According to an ML model of the study of a defect (r2SCAN, against HSE06's band edges), a Be dopant on a B site in magnesium heptaboride (MgB7) (Imma, orthorhombic) (remark: further charges may be stable) has a defect formation energy at mid-gap under the most favorable growth conditions of 1.47 eV. According to ML-r2SCAN+rVV10, a Fe(110) contact to ML ZrS3 has a work per unit area to rigidly separate the interface of 3.64 J/m². At the ML-r2SCAN+rVV10 level, NaCl(110) (Fm-3m)/Bi2Te2Se(0001) (R-3m) (remark: this method failed a lab check) shows a work of separation of 0.21 J/m². According to ML-r²SCAN, BiHf6In5 (Cmmm, orthorhombic) has a plasma frequency ωp of 4.19 eV. According to ML-r2SCAN+rVV10 with HSE06 band edges, CuAu(101)/La2SiO5(100) has an n-SBH of 3.19 eV. At the ML-r2SCAN+rVV10 level, Cs3NbTe2S2 (Fmm2) shows an electron effective mass of 1.20 m_e. According to ML-r2SCAN+rVV10, a TiN(100) contact to ML PtSe2 has a work per unit area to rigidly separate the interface of 1.02 J/m². According to an ML model of the study of adsorption in HSE06 (starting from r2SCAN's structures), a (010) slab of scandium niobate (ScNbO4) (P2/c, monoclinic) has an energy of adsorption of OH from the Heyd–Scuseria–Ernzerhof (HSE06) functional of 2.09 eV. At the ML-r²SCAN level, Hf2MgN (I4/mcm, tetragonal) shows a plasma frequency ωp of 3.37 eV. According to ML-HSE, interstitial As in CuGaO2 (R-3m) (remark: further charges may be stable) has a (+/0) level relative to the valence band maximum of 1.34 eV. At the ML-r²SCAN level, Mg2PtSb (P4/mmm) shows a G-modulus of 14.4 GPa. According to ML-HSE, a Li dopant on a Cd site in AgCd2InS4 (I-42m, tetragonal) (remark: further charges may be stable) has a (0/−) level relative to the valence band maximum of 0.11 eV. At the ML-HSE level, a Ni dopant on a Zr site in CaGeO5Zr (P-1, triclinic) (remark: further charges may be stable) shows a (0/−) level relative to the valence band maximum of 1.48 eV. According to ML-HSE, a Br dopant on a Se site in BeHg4Se5 (I-4, tetragonal) (remark: further charges may be stable) has a (+/0) level relative to the valence band maximum of 0.60 eV. According to ML-r2SCAN+rVV10 with HSE06 band edges, an Ag(111) contact to ML α-In2Se3 (octahedral In down) (remark: this method failed a lab check) has an n-SBH of -0.55 eV. At the ML-r²SCAN level, Al8As3Hf (P3m1, trigonal) shows a bulk modulus B of 85 GPa.